the (11-26) CdIn2TiO6 surface [#146] was studied in ML-r2SCAN, where its surface energy equals 1.28 J/m². The (110) surface of LaPd [Pm-3m] was studied in ML-r²SCAN+rVV10, where its surface energy equals 0.98 J/m². the (110) GdAl7O12 surface [#26] was studied in ML-r2SCAN, where its surface energy equals 1.71 J/m². The (312) surface of titanium diantimonide (TiSb2) [#140] was studied in ML-r²SCAN+rVV10, where its surface energy equals 1.16 J/m². Within ML-r²SCAN+rVV10, the (11-20) TbSn3Bi5 surface [#156] is found to have a surface energy of 0.57 J/m². Within ML-r2SCAN, the (121) surface of KLaI4 [P2/c] is found to have a surface energy of 0.10 J/m². Within ML-r2SCAN, the (114) FeZn3 surface [#139] is found to have a surface energy of 1.31 J/m². Within ML-r²SCAN+rVV10, the (010) Ni5CuIn6 surface [#59] is found to have a surface energy of 1.30 J/m². Within ML-r2SCAN, the (210) Ti2Pt2Ag2InAl surface [#115] is found to have a surface energy of 1.51 J/m². the (001) LaMgAgGe2 surface [#119] was studied in ML-r2SCAN, where its surface energy equals 0.95 J/m². Within ML-r2SCAN, the (10-11) surface of EuPtGa [R-3m] is found to have a surface energy of 0.93 J/m². Within ML-r²SCAN+rVV10, the (10-10) Nb2CSe2 surface [#186] is found to have a surface energy of 1.40 J/m². The (114) surface of Ti4ZnGe7 [I-4m2] was studied in ML-LDA, where its surface energy equals 1.52 J/m². the (0001) SPdSb surface [#187] was studied in ML-r²SCAN+rVV10, where its surface energy equals 0.49 J/m². the (101) FrRuI3 surface [#62] was studied in ML-r²SCAN+rVV10, where its surface energy equals 0.22 J/m². Within ML-r²SCAN+D4, the (50-2) C3B3H3 surface [#15] is found to have a surface energy of 0.53 J/m². the (151) Sc2RuGe2 surface [#12] was studied in ML-r2SCAN, where its surface energy equals 1.44 J/m². the (100) Sc3InN4 surface [#65] was studied in ML-r2SCAN, where its surface energy equals 1.22 J/m². Within ML-r²SCAN+rVV10, the (102) surface of Sc2Ag3Sb3 [Amm2] is found to have a surface energy of 0.85 J/m². the (0001) Li3ScZn4 surface [#166] was studied in ML-r2SCAN, where its surface energy equals 0.90 J/m². The (11-20) surface of Al3BC3 [P63cm] was studied in ML-r2SCAN, where its surface energy equals 1.68 J/m². Within ML-r2SCAN, the (0001) surface of lanthanum oxide (La2O3) [#167] is found to have a surface energy of 0.98 J/m². The (010) surface of Mn5TeCl9 [P21212] was studied in ML-r2SCAN, where its surface energy equals 0.23 J/m². Within ML-r2SCAN, the (110) ScNb5Sn9Ru9 surface [#58] is found to have a surface energy of 1.56 J/m². the (101) YRhIn surface [#62] was studied in ML-r2SCAN, where its surface energy equals 1.18 J/m². Within ML-r2SCAN, the (111) Ta3BC2 surface [#47] is found to have a surface energy of 2.22 J/m². the (100) BeGaAsS surface [#31] was studied in ML-r²SCAN+rVV10, where its surface energy equals 0.80 J/m². the (0001) BaBNb2O3N3 surface [#146] was studied in ML-r2SCAN, where its surface energy equals 0.79 J/m². the (10-14) NiTiTeO6 surface [#146] was studied in ML-r²SCAN+U, where its surface energy equals 1.24 J/m². Within ML-r2SCAN, the (010) surface of BaCa3Si10O6N12 [P1] is found to have a surface energy of 1.67 J/m². the (100) Ba7Sc3V14Sb16 surface [#127] was studied in ML-r²SCAN+rVV10, where its surface energy equals 0.94 J/m². The (110) surface of Hf3Ge [P42/n] was studied in ML-r²SCAN+rVV10, where its surface energy equals 2.09 J/m².